formula, symmetry, method, elastic constant (C13) [GPa]
monoclinic LiVP2Se6, C2, ML-r2SCAN+rVV10, 9